## Zn0.375Cd0.625Se/InP on MgS0.8125Se0.1875(110)
ML-HSE06 + spin-orbit coupling results
remark: this method failed a lab check
conduction-band offset (second layer minus the first layer): 0.21 eV